Neural-network predictions (not calculations)

When Sc7Pt2S2 [C2/m] is calculated with ML-r2SCAN, the G is 40.9 GPa.

We ran ML-r²SCAN+rVV10 on Ni11IrTa6Te12 [Cm] and found that its ω_p is 1.46 eV.

We ran ML-HSE06 + SOC on the In0.1875Ga0.8125As0.1875Sb0.8125/In0.9375Al0.0625As0.6875P0.3125 heterojunction on In0.875Al0.125As(001) (remark: this method failed a lab check) and found that its band offset CBM(In0.9375Al0.0625As0.6875P0.3125) − CBM(In0.1875Ga0.8125As0.1875Sb0.8125) is -0.43 eV.

When triclinic Ni7GeMo2O21 [P-1, No. 2] is calculated with ML-r²SCAN+U, the average electron effective mass is 8.7 m₀.

When BaSrSi [Pnma] is calculated with ML-r2SCAN, the static k value is 32.7.

When triclinic MgZn6V12O24 [P1, No. 1] is calculated with ML-r²SCAN+rVV10, the predicted band-gap energy is 0.30 eV.

When HfTi5C6 [C2/m] is calculated with ML-r2SCAN, the predicted band-gap energy is 0.00 eV.

We ran ML-PBEsol on Zr6CuSb [P-6m2] and found that its G is 36.4 GPa.

When a-Ni86B14 (ρ = 2.444 g/cm³) is calculated with ML-r²SCAN+rVV10 (remark: a learned potential made the glass), the formation energy is 0.17 eV per atom.

When an Au(100) contact to monolayer ZrSe3 is calculated with ML-r²SCAN+rVV10, the unrelaxed interfacial cleavage energy is 1.02 J m-2.

We ran ML-r2SCAN on trigonal Ba3Lu3NbGe2O14 [P321, No. 150] and found that its static k value is 15.6.

When the (010) surface of Gd3O4Br [Cmcm] is calculated with ML-r2SCAN, the ionization energy is 6.58 eV.

We ran ML-DD-RSH-CAM on a nitrogen vacancy in tetragonal SrCe2PN5 [I4/mcm, No. 140] (remark: further charges may be stable) and found that its (0/+) defect level above the top of the valence band is 1.40 eV.

When Ti(0001) on a TiO2(110) (rutile type) substrate is calculated with ML-r²SCAN+rVV10 with HSE06 band edges, the n-type Schottky barrier is 0.26 eV.

We ran ML-PBEsol on Au3V [Pm-3m] and found that its room-temperature resistivity is 45.8 uOhm cm.

We ran ML-r²SCAN+rVV10 with HSE06 band edges on an arsenic-on-antimony antisite in cubic Ga4Sb3As [P-43m, No. 215] (in the growth environment that most promotes this defect) (remark: further charges may be stable) and found that its formation energy ΔE_f with the Fermi level at the center of the bandgap is -0.02 eV.